Machine-learning estimates, not calculations

P4/mmm MnIr(110) on Pnma BiF3(101) by surrogate r2SCAN+rVV10 (remark: this method failed a lab check: work of separation) -> separation work 1.43 J/m²
SmRh (111) on top of TiAl (001) by surrogate r2SCAN+rVV10 -> separation work 4.2 J/m²
Pt (001) on top of Ga2O3 (100) (β-gallia type) by surrogate r2SCAN+rVV10 (remark: this method failed a lab check: a work of adhesion's change between two substrates) -> ideal work of separation (W_sep) 0.93 J/m²
Pbcn W2C(101) on R-3m Bi(0001) by surrogate r2SCAN+rVV10 -> separation work 2.24 J/m²